Ti3PdC2 (space group P63/mmc, No. 194); ML-r²SCAN; vib. free energy (50 K): 62.5 meV/atom
AgZn2InTe4 (space group I-42m), Li on Zn's site, in the growth that favours it most; ML-r²SCAN+rVV10 with HSE06 band edges (remark: further charges may be stable); E_f(q = 0, E_F = E_VBM): 0.72 eV